Machine-learning estimates for real and hypothetical materials (not calculations)

Q: What does ML-r²SCAN give for TbNi4Si [Cmmm]?
A: The electron-phonon resistivity at 300 K is 15 μΩ·cm.

Task: estimate the ML-r²SCAN result for BaMg2In4Al [R-3m].
Answer: electron-phonon resistivity at 300 K 24 μΩ·cm

Task: estimate the ML-r²SCAN result for Zr2B2Cl [P6_3/mmc].
Answer: electron-phonon resistivity at 300 K 32 μΩ·cm

Q: What does ML-PBEsol give for Sc7Ga10Ge5Ir4 [R3m]?
A: The electron-phonon resistivity at 300 K is 96 μΩ·cm.

Task: estimate the ML-PBEsol result for PrLu3ZrNi5Pb3 [P-3m1].
Answer: electron-phonon resistivity at 300 K 50 μΩ·cm

Task: estimate the ML-r²SCAN result for Zr5N2 [C2/m].
Answer: electron-phonon resistivity at 300 K 109 μΩ·cm

Task: estimate the ML-r²SCAN result for Sc3Ga2Ir3 [Fmmm].
Answer: electron-phonon resistivity at 300 K 58 μΩ·cm

Q: What does ML-r²SCAN give for Ti6Fe11Ge8B2 [R-3m]?
A: The electron-phonon resistivity at 300 K is 115 μΩ·cm.

Task: estimate the ML-PBEsol result for BiScO2 [R-3m].
Answer: electron-phonon resistivity at 300 K 12 μΩ·cm

Q: What does ML-PBEsol + spin-orbit coupling give for vanadium monotelluride [F-43m]?
A: The electron-phonon resistivity at 300 K is 74 μΩ·cm.

Q: What does ML-r²SCAN give for Yb8Si11 [Imm2]?
A: The electron-phonon resistivity at 300 K is 56 μΩ·cm.

Task: estimate the ML-r²SCAN result for FeAgZn2 [C2/m].
Answer: electron-phonon resistivity at 300 K 16 μΩ·cm

Task: estimate the ML-PBEsol result for Pd6Al7 [Immm].
Answer: electron-phonon resistivity at 300 K 12 μΩ·cm

Task: estimate the ML-r²SCAN result for Mn3Zn3Ni2Au [P-43m].
Answer: electron-phonon resistivity at 300 K 17 μΩ·cm

Q: What does ML-r²SCAN give for MgPd4In [F-43m]?
A: The electron-phonon resistivity at 300 K is 15 μΩ·cm.

Q: What does ML-r²SCAN give for TiAgZn6 [I-4m2]?
A: The electron-phonon resistivity at 300 K is 25 μΩ·cm.

Task: estimate the ML-r²SCAN result for YMg2Au4Al [R-3m].
Answer: electron-phonon resistivity at 300 K 18 μΩ·cm

Task: estimate the ML-r²SCAN result for GeW2O6 [Pm].
Answer: electron-phonon resistivity at 300 K 38 μΩ·cm

Q: What does ML-PBEsol + spin-orbit coupling give for ZrNiAg [P4/nmm]?
A: The electron-phonon resistivity at 300 K is 16 μΩ·cm.

Task: estimate the ML-PBEsol + spin-orbit coupling result for Ti5RuZn4 [P4/mmm].
Answer: electron-phonon resistivity at 300 K 54 μΩ·cm

Task: estimate the ML-PBEsol result for YRu4B4 [I4_1/acd].
Answer: electron-phonon resistivity at 300 K 168 μΩ·cm

Task: estimate the ML-r²SCAN result for CrB4 [Immm].
Answer: electron-phonon resistivity at 300 K 14 μΩ·cm

Q: What does ML-r²SCAN give for CaCo2P2 [P4/mmm]?
A: The electron-phonon resistivity at 300 K is 20 μΩ·cm.

Q: What does ML-r²SCAN give for W2Au3P5 [P2_1/m]?
A: The electron-phonon resistivity at 300 K is 53 μΩ·cm.